Machine-learning estimates, not calculations

Compound; System; Theory; Migration barrier [eV]
α-quartz GeO2; Cr_i migration, q=+1; estimated HSE06; 0.22